A fitted model's guesses for possibly hypothetical materials (not simulated directly).

## ordered In₀.₅Ga₀.₅Se₀.₅S₀.₅ (P3m1, trigonal)
ML-r²SCAN+rVV10 results
mean electron effective mass: 0.170 electron masses

## Ag2HgZnP4 (I-42m)
ML-r²SCAN results
electronic permittivity: 15.1

## Mg₃Pt₂Sn₂ (P6₃/mmc, hexagonal)
ML-r²SCAN results
formation energy: -0.64 eV per atom

## ordered K₁.₅Na₀.₅WO₄ (P3̄m1, trigonal)
ML-HSE06 results
estimated band gap: 6.63 eV